Estimates from a network trained on simulations for materials that may not exist (not calculations):

Q: What does ML-r2SCAN give for cubic H6 K1 Mo1 Y1 [F-43m, cubic]?
A: The electron density-of-states effective mass is 2.2 m0.

Q: What does ML-r²SCAN+U give for orthorhombic Co2 Fe1 Hf4 O13 Sc1 [Cmcm, orthorhombic]?
A: The electron density-of-states effective mass is 14 m0.

Q: What does ML-r2SCAN give for BaSr2As2O8 [R-3m]?
A: The electron density-of-states effective mass is 0.5 m0.

Task: estimate the ML-r²SCAN+rVV10 result for Se3H2O4 [P41212].
Answer: electron density-of-states effective mass 5 m0

Task: estimate the ML-r2SCAN result for LiCdInF6 [P42nm].
Answer: electron density-of-states effective mass 0.6 m0

Task: estimate the ML-r²SCAN+U result for Ba2Cu7PdO11 [P-3m1].
Answer: electron density-of-states effective mass 4 m0

Task: estimate the ML-r²SCAN+rVV10 result for Ba2AlGeP [P21/m].
Answer: electron density-of-states effective mass 1.3 m0

Task: estimate the ML-r2SCAN result for tetragonal Al1 F5 Mg1 [P-4n2, tetragonal].
Answer: electron density-of-states effective mass 0.6 m0

Q: What does ML-r²SCAN+rVV10 give for NaTlCdBr6 [P-31c]?
A: The electron density-of-states effective mass is 0.6 m0.

Q: What does ML-r2SCAN give for Er4Ge4Se3N4 [R3]?
A: The electron density-of-states effective mass is 1.3 m0.

Task: estimate the ML-r²SCAN+rVV10 result for Rb2ScGaBr6 [R-3].
Answer: electron density-of-states effective mass 4 m0

Q: What does ML-r2SCAN give for orthorhombic Cl1 Nd3 O8 Si2 [Pnma, orthorhombic]?
A: The electron density-of-states effective mass is 1.2 m0.